ML-r2SCAN gives the (100) surface of Mg₆Se₅O (C2/m, no. 12) (from the bulk band edges) an ionisation energy of 5.32 eV.
ML-HSE06 gives the (103) surface of praseodymium oxychloride (PrOCl) (P4/nmm, no. 129) (from the bulk band edges) (remark: 4f levels left out) an ionisation energy of 7.14 eV.
ML-HSE06 gives the (130) surface of CdPb₂O₃ (Cc, no. 9) (from the bulk band edges) an ionisation energy of 5.29 eV.
ML-HSE06 predicts that the (100) surface of FeTaAs (F4̄3m, no. 216) (from the bulk band edges) has an ionisation energy of 4.44 eV.
ML-r2SCAN+rVV10 gives the (023̄) surface of Ge₈H₇NdO₉ (P1̄, no. 2) (from the bulk band edges) (remark: 4f levels left out) an ionisation energy of 5.74 eV.
ML-HSE06 predicts that the (110) surface of SrCu(OH)4·H2O (P2/c) (from the bulk band edges) has an ionisation energy of 6.05 eV.
ML-HSE06 predicts that the (0001) surface of AsSSe (P31m, no. 157) (from the bulk band edges) has an ionisation energy of 5.54 eV.
ML-r2SCAN+U predicts that the (112) surface of Co₂Fe₄MnLa₂Sr₂O₁₆ (P1̄, no. 2) (from the bulk band edges) has an ionisation energy of 5.86 eV.
ML-HSE06 predicts that the (001) surface of GaCd₂CuS₄ (I4̄2m, no. 121) (from the bulk band edges) has an ionisation energy of 5.31 eV.
ML-HSE06 predicts that the (210) surface of copper niobate (CuNb₂O₆) (Pbcn, no. 60) (from the bulk band edges) has an ionisation energy of 8.31 eV.
ML-HSE06 gives the (01-12) surface of SrPtF6 (R-3) (from the bulk band edges) an ionisation energy of 9.31 eV.
ML-r2SCAN predicts that the (010) surface of gadolinium oxyselenide (Gd₂O₂Se) (Pc, no. 7) (from the bulk band edges) has an ionisation energy of 4.99 eV.
ML-r2SCAN gives the (110) surface of Ba2Sn3Hg4Pd3F24 (P-1) (from the bulk band edges) an ionisation energy of 6.16 eV.
ML-HSE06 predicts that the (010) surface of KCs₃F₄ (Cmmm, no. 65) (from the bulk band edges) has an ionisation energy of 6.48 eV.
ML-HSE06 gives the (010) surface of InP₄N₇ (Pmn2₁, no. 31) (from the bulk band edges) an ionisation energy of 6.28 eV.
ML-r2SCAN gives the (211̄) surface of W₄Nb₃ZrMgLi₃O₂₄ (P2, no. 3) (from the bulk band edges) an ionisation energy of 8.27 eV.